Estimates for ideal, clean interfaces

With estimated r2SCAN+rVV10, we obtain for GeO2(100) (P42/mnm) with a W2B(101) (I4/mcm) overlayer (remark: this method failed a lab check: work of separation) a work of separation of 2.53 J/m².

With estimated r2SCAN+rVV10, we obtain for GeSe(100) (Pnma) with a Cr3Si(110) (Pm-3n) overlayer (remark: this method failed a lab check: work of separation) a work of separation of 3.37 J/m².

Calculations on P41212 TeO2(110) on P63mc PbI2(0001) [4H polytype] with estimated r2SCAN+rVV10 yield a work of separation of 0.2 J/m².

Calculations on KTbS2(10-14) (R-3m) with a RbSmS2(10-14) (R-3m) overlayer with estimated r2SCAN+rVV10 yield a work of separation of 0.95 J/m².

Calculations on Ni(100) (Fm-3m) with a ScSi(010) (Cmcm) overlayer with estimated r2SCAN+rVV10 yield a work of separation of 3.47 J/m².

With estimated r2SCAN+rVV10, we obtain for BN(0001) (P63/mmc) with a Co(100) (Fm-3m) overlayer (remark: this method failed a lab check: work of separation) a work of separation of 0.39 J/m².

With estimated r2SCAN+rVV10, we obtain for P4/nmm BaZrN2(001) on Fd-3m Ge(100) a work of separation of 1.79 J/m².

Calculations on Cmcm NiB(111) on I4/mmm Y2BiO2(101) with estimated r2SCAN+rVV10 yield a work of separation of 1.55 J/m².

With estimated r2SCAN+rVV10, we obtain for a Pd(111) coating on GeO2(100) (rutile type) (remark: this method failed a lab check: a work of adhesion's change between two substrates) a work of separation of 0.73 J/m².

Calculations on Cmcm CrB(010) on P63mc CdS(10-10) with estimated r2SCAN+rVV10 (remark: this method failed a lab check: work of separation) yield a work of separation of 1.68 J/m².

With estimated r2SCAN+rVV10, we obtain for Y3TaO7(110) (C2221) with an Al(111) (Fm-3m) overlayer (remark: this method failed a lab check: work of separation) a work of separation of 1.31 J/m².

With estimated r2SCAN+rVV10, we obtain for Sr3Ti2O7(001) (I4/mmm) with a Ru(0001) (P63/mmc) overlayer (remark: this method failed a lab check: work of separation) a work of separation of 0.99 J/m².